Estimates, from a fitted model

Columns: ML-estimated atomic volume [Å³]; ML-estimated thermal conductivity λ [W/(m K)]
Eu0.02Y0.98BrO = 20, 3.5
SrGe2H6O8 = 10.6, 1.8
Au2Sb = 20, 25
KYNiF6 = 14.0, 2.3
Mg3Te2Si3O12 = 12.3, 2.4
IN8Pr3Si2 = 15.7, 3.2
RbInTe2 = 37, 0.9
La4Br6S3 = 29, 0.9
NaCu3S2IO9 = 13.5, 1.6
potassium fluorochromate (KCrO3F) = 16.0, 1.5
PrFe4Ni3O12 = 10.1, 5.6
CeSn13 = 27, 18
GdOsS3 = 18.5, 2.9
CoBTe2 = 19.5, 7.0
In3HI3N2 = 26, 2.0
HoAuBr6 = 32, 0.59